Estimates, from a fitted model

# ML-estimated thermal conductivity k [W/m·K]; ML-estimated enthalpy of formation [eV/atom]; ML-estimated polycrystalline bulk modulus [gigapascals]
Ba4GdB3O10: 1.52, -3.2, 82
Zn0.6Be0.4Se: 5.9, -0.9, 75
GaGe0.75Si0.25Te3: 0.86, -0.29, 30.7
CrSeCl: 4.48, -1.0, 22.6
Cd0.98Be0.02Te: 3.26, -0.49, 42.2
ZnBiSeO: 1.20, -0.9, 68
Ta3PbO6: 4.97, -2.5, 142
LiBr0.79F0.21: 1.41, -2.1, 31.1